Estimates for ideal, clean interfaces

Calculations on the Pm3̄m HoHg(111)/Pm3̄m NdB₆(111) interface with ML-estimated r2SCAN+rVV10 yield a work of separation of 2.03 J/m². With ML-estimated r2SCAN+rVV10, we obtain for the Fm3̄m Pt(111)/I4/mmm OsAl₂(001) interface (remark: this method failed a lab check: work of separation) a work of separation of 4.67 J/m². With ML-estimated r2SCAN+rVV10, we obtain for the Fd3̄m YIr₂(100)/P6̄m2 NbN(101̄1) interface a work of separation of 3.64 J/m². Calculations on the P3̄m1 SnS₂(0001)/Fm3̄m CaTe(100) interface with ML-estimated r2SCAN+rVV10 yield a work of separation of 0.32 J/m². With ML-estimated r2SCAN+rVV10, we obtain for the R3̄m Sb(0001)/P4₂/mnm RuO₂(100) interface a work of separation of 0.76 J/m². With ML-estimated r2SCAN+rVV10, we obtain for the Pm3̄m VTc(100)/F4̄3m CdTe(100) interface (remark: this method failed a lab check: work of separation) a work of separation of 2.34 J/m². Calculations on Pm-3m Mg3NF3(100) on R-3m KDyS2(10-14) with ML-estimated r2SCAN+rVV10 yield a work of separation of 1.06 J/m². With ML-estimated r2SCAN+rVV10, we obtain for the Fm3̄m Co₂FeAl(111)/R3̄m RbTmO₂(0001) interface (remark: this method failed a lab check: work of separation) a work of separation of 0.42 J/m². With ML-estimated r2SCAN+rVV10, we obtain for the P4/mbm V₃B₂(201)/Cmcm YGe(111) interface a work of separation of 3.11 J/m². Calculations on the P4/mmm PdHg(110)/P4₂/n Nb₃Si(100) interface with ML-estimated r2SCAN+rVV10 yield a work of separation of 2.85 J/m². Calculations on the Cmc2₁ Sr₂Nb₂O₇(010)/F4̄3m YNiBi(110) interface with ML-estimated r2SCAN+rVV10 yield a work of separation of 0.99 J/m². With ML-estimated r2SCAN+rVV10, we obtain for the Fm3̄m Cs₂GeF₆(110)/Fm3̄m Li₂Te(110) interface a work of separation of 0.44 J/m².